# Values estimated by a neural network

We ran ML-r²SCAN+rVV10 on BiRh3Te2 (P-42m) and found that its incompressibility is 115 GPa. We ran ML-r²SCAN+U on SrFe2O3 (Pnnm) and found that its incompressibility is 108 GPa. We ran ML-r²SCAN on La12Co2Ag3Sn4 (P4/mbm) and found that its incompressibility is 47.9 GPa. When Sr3O2Cl2 (P21/c) is calculated with ML-r²SCAN, the incompressibility is 45.4 GPa.